Mg3CdTe4 [P-43m], interstitial B / an ML model of the study of a defect (r²SCAN+rVV10, against HSE06's band edges) (remark: further charges may be stable) / defect formation energy (DFE) with E_F at the center of the band gap, under defect-favoring growth conditions: 4.55 eV
a-As0.42S0.34Si0.24 / ML-r²SCAN+rVV10 (remark: a learned potential made the glass) / Young's modulus E: 20.9 GPa
Zr [P63/mmc], dilute Ga solute / ML-r2SCAN meta-GGA / ΔH_sol (elemental solute reference): -0.88 eV
bilayer CuTe2Br / ML-r²SCAN+rVV10 (remark: this method failed a lab check) / work of separation: 0.314 J m⁻²
NaOsH2Cl8 [#12] / ML-HSE06 hybrid DFT / predicted band gap: 1.99 eV
NaCuHfSeS2 [#63] / ML-r2SCAN meta-GGA / predicted band gap: 0.76 eV
CuZn (110) coating on WO3 (001) / ML-r²SCAN+rVV10 with HSE06 band edges / barrier height Φ_Bn: 0.22 eV
BeSiAsP [Cc], Sn on Si's site / ML-r²SCAN with HSE06 band edges (remark: further charges may be stable) / (-/0) level relative to the valence band maximum: 2.08 eV
Sc3Ir2Ag [#123], (100) slab / ML-r2SCAN meta-GGA / surface formation energy: 1.85 J m⁻²
Fe2RhBO6 [#166] / ML-r²SCAN+U and HSE06 / ε_s: 14.1
GaC4N2H4I3 [#2] / ML-r²SCAN and r²SCAN+rVV10 / ε_∞: 3.45
Sr2Cu2HfO5 [C2/m], (20-1) surface / ML-RPBE / H adsorption energy (RPBE): 0.69 eV
Ca4MnAl2Ir4Au3 [R3] / ML-r2SCAN meta-GGA / bulk modulus: 103 GPa
AgAlGeS4 [#82] / ML-r²SCAN and r²SCAN+rVV10 / ε_∞: 5.40
Cu3Au (111) coating on corundum-type In2O3 (11−20) / ML-r²SCAN+rVV10 with HSE06 band edges / barrier height Φ_Bn: -0.33 eV
film of crystalline WZrC2 on amorphous Al2O3 / ML-r2SCAN meta-GGA (remark: a learned potential made the glass) / rigid work of separation: 1.44 J m⁻²